cubic Ba₃Nb₄O₁₂ (Im3̄m), (111)-oriented surface by ML-r2SCAN => vacuum work function 2.78 eV